# Predictions of a model fitted to DFT (not simulated directly)

* cubic Cr (chromium) (space group Im-3m, cubic), isolated Te solute atom: ML-r2SCAN solution energy E_sol (elemental solute reference) 2.24 eV
* bcc molybdenum, isolated Zn solute atom: ML-r2SCAN solution energy E_sol (elemental solute reference) 0.47 eV